Surrogate-model predictions

Si2N2O (space group Cmc21), platinum migration by the interstitial mechanism, orthorhombic, charge +2
functional: surrogate HSE06
long-range migration barrier: 0.89 eV

α-Al2O3, Co on interstitial sites, q = +2
functional: ML-estimated r2SCAN
migration enthalpy: 3.27 eV

tetragonal ZrO2, +5 state of the interstitial Ta atom
functional: ML-estimated HSE06
rate-limiting migration barrier: 3.01 eV

SiC (space group P63mc), migration of interstitial Nb, 4H, charge +4
functional: ML-estimated r2SCAN
migration enthalpy: 2.28 eV